ML estimates for real and hypothetical materials

Task: estimate the ML-DFT (r2SCAN) result for amorphous Mg$_{0.45}$Y$_{0.28}$Al$_{0.22}$Hf$_{0.05}$O$_{0.705}$N$_{0.397}$ (remark: a learned potential made the glass).
Answer: static relative permittivity ε$_{r}$ 14.4

Task: estimate the ML-DFT (r2SCAN) result for amorphous Si52Y22Ta20Al6 oxide (remark: a learned potential made the glass).
Answer: static relative permittivity ε$_{r}$ 8.9

Task: estimate the ML-DFT (r2SCAN) result for amorphous (In$_{2}$O$_{3}$)$_{0.408}$(PbO)$_{0.592}$ (remark: a learned potential made the glass).
Answer: static relative permittivity ε$_{r}$ 18.1

Task: estimate the ML-DFT (r2SCAN) result for amorphous Ge23In12Te47Se18 (remark: a learned potential made the glass).
Answer: static relative permittivity ε$_{r}$ 22.8

Q: What does ML-DFT (r2SCAN) give for amorphous Si88Hf12 oxynitride with 29% N (remark: a learned potential made the glass)?
A: The static relative permittivity ε$_{r}$ is 6.30.

Task: estimate the ML-DFT (r2SCAN) result for amorphous Ge44Te34S22 (remark: a learned potential made the glass).
Answer: static relative permittivity ε$_{r}$ 22.2

Q: What does ML-DFT (r2SCAN) give for amorphous (ZrO$_{2}$)$_{0.728}$(HfO$_{2}$)$_{0.185}$(La$_{2}$O$_{3}$)$_{0.087}$ (remark: a learned potential made the glass)?
A: The static relative permittivity ε$_{r}$ is 23.5.

Q: What does ML-DFT (r2SCAN) give for amorphous Ge$_{35}$As$_{29}$Te$_{5}$Se$_{31}$ (remark: a learned potential made the glass)?
A: The static relative permittivity ε$_{r}$ is 17.2.

Task: estimate the ML-DFT (r2SCAN) result for amorphous Y$_{0.6}$La$_{0.14}$Al$_{0.15}$Zr$_{0.11}$O$_{0.778}$N$_{0.518}$ (remark: a learned potential made the glass).
Answer: static relative permittivity ε$_{r}$ 21.2

Task: estimate the ML-DFT (r2SCAN) result for amorphous Zr$_{0.62}$Hf$_{0.38}$O$_{0.8}$N$_{0.8}$ (remark: a learned potential made the glass).
Answer: static relative permittivity ε$_{r}$ 28.2

Task: estimate the ML-DFT (r2SCAN) result for amorphous (SnO$_{2}$)$_{0.57}$(CaO)$_{0.43}$ (remark: a learned potential made the glass).
Answer: static relative permittivity ε$_{r}$ 13.8

Q: What does ML-DFT (r2SCAN) give for amorphous Si33Sb13Se54 (remark: a learned potential made the glass)?
A: The static relative permittivity ε$_{r}$ is 8.9.

Task: estimate the ML-DFT (r2SCAN) result for amorphous Hf58Al27Si15 oxide (remark: a learned potential made the glass).
Answer: static relative permittivity ε$_{r}$ 13.5

Task: estimate the ML-DFT (r2SCAN) result for amorphous Ni54Sc46 oxynitride with 85% N (remark: a learned potential made the glass).
Answer: static relative permittivity ε$_{r}$ 20.8

Task: estimate the ML-DFT (r2SCAN) result for amorphous (Y$_{2}$O$_{3}$)$_{0.551}$(SiO$_{2}$)$_{0.305}$(Al$_{2}$O$_{3}$)$_{0.144}$ (remark: a learned potential made the glass).
Answer: static relative permittivity ε$_{r}$ 14.2

Q: What does ML-DFT (r2SCAN) give for amorphous Ge12P9S76Te3 (remark: a learned potential made the glass)?
A: The static relative permittivity ε$_{r}$ is 6.13.

Task: estimate the ML-DFT (r2SCAN) result for amorphous (GeO$_{2}$)$_{0.49}$(ZrO$_{2}$)$_{0.37}$(HfO$_{2}$)$_{0.14}$ (remark: a learned potential made the glass).
Answer: static relative permittivity ε$_{r}$ 13.4

Q: What does ML-DFT (r2SCAN) give for amorphous Ag$_{13}$Si$_{34}$Se$_{53}$ (remark: a learned potential made the glass)?
A: The static relative permittivity ε$_{r}$ is 10.6.

Task: estimate the ML-DFT (r2SCAN) result for amorphous (Al$_{2}$O$_{3}$)$_{0.349}$(B$_{2}$O$_{3}$)$_{0.202}$(CaO)$_{0.295}$(SiO$_{2}$)$_{0.155}$ (remark: a learned potential made the glass).
Answer: static relative permittivity ε$_{r}$ 7.26

Q: What does ML-DFT (r2SCAN) give for amorphous (WO$_{3}$)$_{0.81}$(Nb$_{2}$O$_{5}$)$_{0.19}$ (remark: a learned potential made the glass)?
A: The static relative permittivity ε$_{r}$ is 13.8.

Q: What does ML-DFT (r2SCAN) give for amorphous B$_{0.58}$Al$_{0.42}$O$_{0.766}$N$_{0.49}$ (remark: a learned potential made the glass)?
A: The static relative permittivity ε$_{r}$ is 6.60.

Q: What does ML-DFT (r2SCAN) give for amorphous (ZrO$_{2}$)$_{0.687}$(Sc$_{2}$O$_{3}$)$_{0.141}$(Ta$_{2}$O$_{5}$)$_{0.086}$(GeO$_{2}$)$_{0.086}$ (remark: a learned potential made the glass)?
A: The static relative permittivity ε$_{r}$ is 21.4.

Q: What does ML-DFT (r2SCAN) give for amorphous (SiO$_{2}$)$_{0.671}$(Y$_{2}$O$_{3}$)$_{0.22}$(ZrO$_{2}$)$_{0.11}$ (remark: a learned potential made the glass)?
A: The static relative permittivity ε$_{r}$ is 10.0.

Q: What does ML-DFT (r2SCAN) give for amorphous Si$_{0.78}$Al$_{0.16}$P$_{0.06}$O$_{0.37}$N$_{1.053}$ (remark: a learned potential made the glass)?
A: The static relative permittivity ε$_{r}$ is 8.0.